Estimates for ideal, clean interfaces

At the estimated r2SCAN+rVV10 level, TiO(201) [C2/m]/ZnSe(110) [F-43m] (remark: this method failed a lab check: work of separation) shows a work per unit area to separate the interface into two free surfaces of 1.41 J/m2.
At the estimated r2SCAN+rVV10 level, TbMg(110) [Pm-3m]/CuGaS2(101) [I-42d] (remark: this method failed a lab check: work of separation) shows a work per unit area to separate the interface into two free surfaces of 2.16 J/m2.